ThIr5(10-10) [P6/mmm] covered by yttrium scandate (100) [Pnma] by ML-r2SCAN+rVV10 -> smallest cross-interface atomic separation 2.12 Å
Pnma LaYO3(110) on Pm-3m BaSnO3(110) by ML-r2SCAN+rVV10 -> smallest cross-interface atomic separation 2.11 Å
Cu2SnTe3(010) [Imm2] covered by xenon(100) [Fm-3m] by ML-r2SCAN+rVV10 -> smallest cross-interface atomic separation 3.89 Å
barium stannate (100) [Pm-3m] covered by Cs2PtC2(10-10) [P-3m1], coincidence cell 3 by ML-r2SCAN+rVV10 -> smallest cross-interface atomic separation 2.90 Å
lanthanum phosphide (100) [Fm-3m] covered by zinc sulfide (110) [F-43m], coincidence cell 2 by ML-r2SCAN+rVV10 -> smallest cross-interface atomic separation 2.35 Å
strontium orthotitanate (001) [I4/mmm] covered by zirconium tritelluride (001) [P2_1/m] by ML-r2SCAN+rVV10 -> smallest cross-interface atomic separation 3.47 Å
nickel monoaluminide (110) [Pm-3m] covered by magnesium sulfide (100) [Fm-3m] by ML-r2SCAN+rVV10 -> smallest cross-interface atomic separation 2.37 Å
hafnium diselenide (0001) [P-3m1] covered by NdCd(110) [Pm-3m] by ML-r2SCAN+rVV10 -> smallest cross-interface atomic separation 2.86 Å
P6/mmm TaB2(10-11) on P42/mnm NiF2(100) by ML-r2SCAN+rVV10 -> smallest cross-interface atomic separation 1.97 Å
P3121 BaZnO2(01-12) on I4/mcm CuAl2(101) by ML-r2SCAN+rVV10 -> smallest cross-interface atomic separation 1.75 Å
ditantalum boride (211) [I4/mcm] covered by CuAl(001) [C2/m] by ML-r2SCAN+rVV10 -> smallest cross-interface atomic separation 2.12 Å
Cmc21 Al4CO4(010) on I4/mmm Ba2SnO4(001) by ML-r2SCAN+rVV10 -> smallest cross-interface atomic separation 1.97 Å
P3121 BeF2(10-11) on I41md TaP(001) by ML-r2SCAN+rVV10 -> smallest cross-interface atomic separation 2.07 Å
cuprous oxide (110) [Pn-3m] covered by SrN2O6(100) [Pa-3] by ML-r2SCAN+rVV10 -> smallest cross-interface atomic separation 1.88 Å
silver gallium sulfide (110) [I-42d] covered by NbPd3(001) [I4/mmm] by ML-r2SCAN+rVV10 -> smallest cross-interface atomic separation 2.35 Å
titanium nitride (100) [Fm-3m] covered by magnesium tungstate (010) [P2/c] by ML-r2SCAN+rVV10 -> smallest cross-interface atomic separation 2.10 Å
R-3m Sb(01-15) on P63/mmc PtSb(10-11), fit 3 by ML-r2SCAN+rVV10 -> smallest cross-interface atomic separation 2.60 Å
gold(100) [Fm-3m] covered by PrMg(111) [Pm-3m], coincidence cell 4 by ML-r2SCAN+rVV10 -> smallest cross-interface atomic separation 2.73 Å
Im-3 IrP3(100) on I-42d CuGaS2(110) by ML-r2SCAN+rVV10 -> smallest cross-interface atomic separation 2.18 Å
barium stannate (100) [Pm-3m] covered by potassium chloride (110) [Fm-3m] by ML-r2SCAN+rVV10 -> smallest cross-interface atomic separation 2.58 Å
zirconia(111) [P2_1/c] covered by FeCo(110) [Pm-3m] by ML-r2SCAN+rVV10 -> smallest cross-interface atomic separation 1.95 Å
Fm-3m LiI(110) on Im-3m W(111) by ML-r2SCAN+rVV10 -> smallest cross-interface atomic separation 2.65 Å
hafnium oxide (001) [P4_2/nmc] covered by pentatantalum trisilicide (110) [I4/mcm] by ML-r2SCAN+rVV10 -> smallest cross-interface atomic separation 2.01 Å
P63/mcm Hf5Si3(0001) on P63/mmc ZrNi3(10-10) by ML-r2SCAN+rVV10 -> smallest cross-interface atomic separation 2.30 Å